{"compound": "YCoTe4Pd5", "space_group": "P-3m1, no. 164", "method": "ML-DFT-r2SCAN", "room-temperature resistivity [μΩ cm]": 67}